Surrogate-model predictions for real and hypothetical materials.

amorphous Al58Si35Ba7 oxynitride with 12% N was studied in ML-r²SCAN+rVV10 (remark: a learned potential made the glass), where its density ρ equals 3.09 g/cm^3.
Within ML-r²SCAN+rVV10, C12H10Cl2HgBr2O4 (P-1) is found to have an electron band mass of 3.6 mₑ.
Within ML-r2SCAN, the (401) surface of Al5Tc7N14 (Cmcm) is found to have an E_surf of 2.40 J m-2.
a NdZn (110)/rhombohedral Al2O3 (01-12) junction was studied in ML-r²SCAN+rVV10 (remark: this method failed a lab check), where its work of separation (WoS) equals 1.51 J m-2.
Ge3SbO (Pm-3m) was studied in ML-r²SCAN+rVV10 (remark: without LO-TO splitting), where its maximum zone-center phonon frequency (no LO-TO splitting) equals 370 1/cm.
Within ML-r²SCAN with HSE06 band edges, a film of PdGe on N-terminated diamond (001) (remark: this method failed a lab check) is found to have an n-type Schottky barrier of 3.26 eV.
amorphous silicon-phosphorus (36 at.% Si and 64 at.% P) was studied in ML-r2SCAN (remark: a learned potential made the glass; the modulus is about 15% above a fully relaxed glass's), where its elastic modulus equals 59 GPa.
CaErSe2 (R-3m) was studied in ML-r2SCAN, where its resistivity ρ at 300 K equals 27.8 uOhm cm.
monolayer WSSe (S side down) on HfTe2 was studied in ML-r²SCAN+rVV10 with HSE06 band edges (remark: this method failed a lab check), where its n-type Schottky barrier equals 0.84 eV.
SiO2/HfO2 (amorphous, oxide dipole layer with P/Na = 50/50) was studied in ML-r2SCAN (remark: a learned potential made the glass; this method failed a lab check; the HfO2 is largely crystalline), where its threshold voltage shift equals -0.994 V.
A pair of Zr_Y and Y_Zr antisite defects in Sr3ZrYO6 (R-3c) (charge: 0) was studied in ML-r²SCAN+U, where its swap energy ΔE_swap for two nearby atoms equals 0.20 eV.
A neutral O vacancy in Ba3SiO (Pnma) (O-rich) was studied in ML-r²SCAN+rVV10, where its formation enthalpy equals 6.72 eV.
ZnCuPdO4 (I41/a) was studied in ML-r²SCAN+U and PBEsol+U, where its optical dielectric constant equals 10.0.
Within ML-r²SCAN+rVV10 with HSE06 band edges, Fm-3m Au(111) on P-3m1 SnS2(0001) (remark: this method failed a lab check) is found to have an n-type Schottky barrier of 0.26 eV.
Within ML-r2SCAN, a-Ta21Y8La7.2O40.8N23 (remark: a learned potential made the glass) is found to have a predicted energy gap including band tails of 2.83 eV.
ZnFe4SiO8 (P-1) was studied in ML-r²SCAN+U, where its predicted energy gap equals 0.88 eV.
Within ML-r2SCAN, ScAlSiO5 (Pnnm) is found to have an E_form of -3.34 eV atom⁻¹.
Within ML-PBEsol, SrHf3N4 (Cmmm) is found to have a predicted energy gap of 0.00 eV.
Within ML-HSE06, Pb2As2O6 (P21/c) is found to have an optical dielectric constant of 4.16.
Within ML-r²SCAN+rVV10, CaNb3(OH)3S4·3H2O (P-3) is found to have a hole effective mass mp* of 4.1 mₑ.
Within ML-r2SCAN, Mo2AlB2 (Cmmm) is found to have a predicted energy gap of 0.00 eV.
Within ML-r2SCAN, a neutral Ta-site vacancy in Ta44WB90 (C2/m) (Ta-rich) is found to have a formation enthalpy of 0.67 eV.
ZrO2 with a HfPd metal gate was studied in ML-r2SCAN (remark: a learned potential made the glass; this method failed a lab check), where its effective work function equals 3.75 eV.
Within ML-DD-RSH-CAM, a Ho atom occupying a La lattice site in La3Co3NiGe4S10 (R3m) (remark: further charges may be stable; 4f levels left out) is found to have an E(0/1+) - E_VBM of 0.13 eV.
amorphous Fe76Ca20W4 was studied in ML-r2SCAN (remark: a learned potential made the glass; the modulus is about 15% above a fully relaxed glass's), where its elastic modulus equals 72 GPa.
Within ML-r2SCAN, Al and In on each other's sites in In3AlO6 (R-3) (charge: 0) is found to have a swap energy ΔE_swap for two nearby atoms of 1.13 eV.
Within ML-r²SCAN+U, AlCoCu3N4O16 (R3) is found to have a bulk modulus B of 67 GPa.
The (1 0 1) surface plane of Sc3ZrC3O (Pmmm) was studied in ML-BEEF-vdW, on RPBE's structures, where its H adsorption energy (BEEF-vdW) equals -1.01 eV.
Sb2Mo3P3O18 (Fmm2) was studied in ML-r²SCAN+U, where its predicted energy gap equals 0.48 eV.
Within ML-r2SCAN, SiO2/HfO2 (amorphous, oxide dipole layer with Mo/Be = 75/25) (remark: a learned potential made the glass; this method failed a lab check; the HfO2 is largely crystalline) is found to have a threshold voltage shift of -0.121 V.
Within ML-r²SCAN+rVV10 with HSE06 band edges, I4/mmm La2BiO2(101) on P42/nmc ZrO2(101) (remark: this method failed a lab check) is found to have an n-type Schottky barrier of 0.86 eV.
Within ML-r2SCAN, TaPd3 (P21/m) is found to have a plasma energy of 3.50 eV.